{"formula": "Na2RbSr2F7", "sg": "I4/mmm", "xc": "ML-r2SCAN shifted to the HSE06 gap", "predicted onset energy in excess of the band gap E_g [eV]": 0.218}